Ni(111) on a BP(110) substrate by ML-r²SCAN+rVV10 with HSE06 band edges => Schottky barrier Φ_n 1.37 eV
Sb(0001) on AlPO4(10−12) (berlinite structure) by ML-r²SCAN+rVV10 with HSE06 band edges => Schottky barrier Φ_n 2.64 eV